Surrogate-model predictions for possibly hypothetical materials:

With ML-DFT-HSE06, we obtain for SrCa₂SnH₂ (space group Cmcm, no. 63) a predicted band gap of 0.54 eV.
With ML-DFT-HSE06, we obtain for a-Se₄₁Si₃₁Sb₂₈ (remark: a learned potential made the glass) a predicted gap without tail states of 1.81 eV.
Calculations on Cs3RbPtTe (space group Pmc21) with ML-DFT-r2SCAN yield an electronic permittivity by r2SCAN of 4.53.
With ML-DFT-r2SCAN, we obtain for Nb₃Os deposited on AlGaN₂ (0001) an interface energy of 0.97 J/m².
With ML-r2SCAN and r2SCAN+rVV10, we obtain for Mg4GeTe5 (space group R-3m) a static permittivity of 48.6.
With ML-HSE06+SOC, we obtain for the AlP/In₀.₃₁₂₅Ga₀.₆₈₇₅As₀.₂₅Sb₀.₇₅ heterojunction on In₀.₉₃₇₅Al₀.₀₆₂₅As₀.₄₃₇₅Sb₀.₅₆₂₅(001) (remark: this method failed a lab check) a hole barrier from the first layer into the second of -0.75 eV.
Calculations on a (01-15) slab of La₁₂Al₂GaIrRuSe₂ (space group R-3m, no. 166) with ML-DFT-r2SCAN yield a work function of 2.76 eV.
With ML-r2SCAN+rVV10, we obtain for Zn₂GaO₂(BO₃) (space group Pbam, no. 55) (remark: without LO-TO splitting) a top optical phonon of 1318 cm-1.
With an ML model of a dielectric-dependent hybrid+SOC, we obtain for the β-Ga₀.₇₅Al₁.₂₅O₃/β-Ga₁.₅Al₀.₅O₃ heterojunction on β-Al₀.₂₅In₀.₂₅Ga₁.₅O₃(001) (remark: this method failed a lab check) an electron barrier from the first layer into the second of -0.72 eV.
Calculations on the YScO₃/LaIn₀.₅Ga₀.₅O₃ heterojunction on PbZrO₃(001) with an ML model of a dielectric-dependent hybrid+SOC (remark: this method failed a lab check) yield a hole barrier from the first layer into the second of 0.08 eV.
With ML-r2SCAN+rVV10, we obtain for Cs2AgLuCl6 (space group Fm-3m) a mean electron mass of 0.41 m_e.
With ML-r2SCAN+rVV10 with HSE06 band edges, we obtain for VS₂/ML HfSe₂ (remark: this method failed a lab check) an electron barrier of 0.77 eV.
With ML-r2SCAN+U, we obtain for neutral V_Ca in CaCrSnO₆ (space group P-31c, no. 163) (μ_Ca at the Ca-rich limit) a defect formation energy of 10.85 eV.
Calculations on a (010) slab of BaFe₂(As₂O₇)Cl₂ (space group Pmmn, no. 59) (from the bulk band edges) with ML-r2SCAN+U yield an ionization energy of 5.88 eV.
With ML-r2SCAN+rVV10, we obtain for the Mo₅Si₃ (101) (W5Si3 type)–K (110) interface (remark: this method failed a lab check) a work of separation of 1.18 J/m².
With ML-DFT-r2SCAN, we obtain for a (10-10) slab of SrNi₃Ge₂ (space group P6₃/mmc, no. 194) a work function of 3.76 eV.